Machine-learning estimates, not calculations

ML-estimated HSE06 run on 4H-CSi, complex formed by interstitial lithium and silicon-site vanadium finished: Eb for Fermi energy at the valence band edge (energy released on pairing) = 0.08 eV
estimated HSE06 run on TeZn, (F_i–Al_Zn) defect complex finished: Eb for Al_Zn^{+} + F_i^{-} ⇌ (Al_Zn–F_i)^{0} (energy released on pairing) = 0.58 eV
ML-HSE06 run on α-quartz O2Si, (P_O–C_Si) defect complex finished: Eb for C_Si^{+} + P_O^{2+} ⇌ (C_Si–P_O)^{3+} (energy released on pairing) = 3.72 eV
ML-predicted HSE06 run on InGaZnO4 (P2/m), Lu on In's site next to W on In's site, an ordered alloy finished: Eb for Lu_In^{0} + W_In^{3+} ⇌ (Lu_In–W_In)^{3+} (energy released on pairing) = 0.18 eV
surrogate HSE06 run on AlAs, (N_As–C_As) defect complex finished: Eb for neutral pair from neutral constituents (energy released on pairing) = -0.18 eV
ML-predicted HSE06 run on HfO4Zr (Pc), (Sc_Zr–Al_Hf) defect complex, an ordered alloy finished: Eb for Al_Hf^{+} + Sc_Zr^{+} ⇌ (Al_Hf–Sc_Zr)^{2+} (energy released on pairing) = 1.12 eV
surrogate HSE06 run on alpha-OSn, (H_i–Cl_O) defect complex finished: Eb for Cl_O^{+} + H_i^{+} ⇌ (Cl_O–H_i)^{2+} (energy released on pairing) = -0.11 eV
ML-HSE06 run on wurtzite GaN (P63mc), Se on N's site next to interstitial Be finished: Eb for Fermi energy at the conduction band edge (energy released on pairing) = -0.3 eV